formula	symmetry	case	method	remark	result
C16H12ClNO3	P-1	S dopant on a Cl site, in the growth that favours it most	ML-r²SCAN with HSE06 band edges	further charges may be stable	formation energy with Fermi level in mid gap 1.96 eV
calcium bromide CaBr2	R-3m	interstitial H atom	an ML model of the study of a defect (r²SCAN+rVV10, against HSE06's band edges)	further charges may be stable	defect's formation energy in mid-gap, under the growth that favours it 2.49 eV
cadmium phosphide CdP2	P4_32_12	Au dopant on a Cd site	an ML model of the study of a defect (r²SCAN, against HSE06's band edges)	further charges may be stable	defect's formation energy in mid-gap, under the growth that favours it 0.61 eV
beta-CuSCN	P6_3mc	O dopant on a S site	an ML model of the study of a defect (r²SCAN, against HSE06's band edges)	further charges may be stable	defect's formation energy in mid-gap, under the growth that favours it 0.61 eV
C6H6AgBF4N4	Pc	S dopant on a F site	an ML model of the study of a defect (r²SCAN+rVV10, against HSE06's band edges)	further charges may be stable	defect's formation energy in mid-gap, under the growth that favours it 1.85 eV
strontium platinum titanium oxide Sr2PtTiO6	P2_1/c	Y dopant on a Sr site	an ML model of the study of a defect (r²SCAN, against HSE06's band edges, with one trapped carrier's self-interaction removed)	further charges may be stable	defect's formation energy in mid-gap, under the growth that favours it 0.67 eV
Na3LiHf2S6	C2/m	C on S's site	an ML model of the study of a defect (r²SCAN, against HSE06's band edges)	further charges may be stable	defect's formation energy in mid-gap, under the growth that favours it 3.25 eV
PtOS	P2_13	interstitial Pt, in the growth that favours it most	ML-r²SCAN with HSE06 band edges	further charges may be stable	formation energy with Fermi level in mid gap 4.27 eV